Surrogate-model predictions

According to ML-r2SCAN+rVV10, P42/m PdS(001) on Pm-3m BaSnO3(100) has an interface separation energy of 1.24 J/m2.
According to ML-r2SCAN+rVV10, Nb (111) on W2C (010) has an interface separation energy of 5.78 J/m2.
According to ML-r2SCAN+rVV10, Pb3O4 (100) on NaTlO2 (10-14) has an interface separation energy of 0.67 J/m2.
According to ML-r2SCAN+rVV10, CuAu3 (100) on SnF3 (100) (remark: this method failed a lab check: work of separation) has an interface separation energy of 0.6 J/m2.
According to ML-r2SCAN+rVV10, Ti5Si4 (101) on HfRu (110) has an interface separation energy of 3.83 J/m2.
According to ML-r2SCAN+rVV10, Pd(111) on RhSi(001) (FeSi structure) (remark: this method has passed no lab check, and failed one on pairs that react) has a work of interfacial separation per unit area of 3.63 J/m2.
According to ML-r2SCAN+rVV10, R-3m PdCoO2(0001) on P-3m1 Sc2C(10-10) has an interface separation energy of 4.85 J/m2.
At the ML-r2SCAN+rVV10 level, Si (100) on MgBr2 (0001) shows an interface separation energy of 0.17 J/m2.